crystal & space group & system & method & remark & result \\
\hline
GaN(0001) contacted by HfGe$_{2}$ & - & - & ML-r²SCAN with HSE06 band edges & this method failed a lab check & electron barrier height 0.43 eV \\
Sm2MgS4 & Fd-3m & - & ML-r2SCAN & 4f levels left out & predicted E$_{gap}$ 2.02 eV \\
CrFe15Cu12Ru3 & P-3m1 & (01-11) surface & ML-RPBE & - & E$_{ad}$ of O using RPBE -0.70 eV \\
V7O6Ir2 & Fm-3m & - & ML-r2SCAN & - & predicted E$_{gap}$ 0.00 eV \\
Co(0001) on a LaInO$_{3}$(010) substrate & - & - & ML-r²SCAN+rVV10 with HSE06 band edges & - & electron barrier height 1.77 eV \\
Ir host with Al solute at T = 700 K & - & - & ML-r2SCAN & - & free energy of grain boundary segregation -0.23 eV \\
AmLa$_{3}$O$_{6}$ & Ia-3 & neutral lanthanum-site vacancy, La-rich & ML-r2SCAN & - & ΔE$_{f}$ 9.58 eV \\
Al2Rh3Sn2 & R3m & - & ML-r2SCAN & - & predicted E$_{gap}$ 0.00 eV \\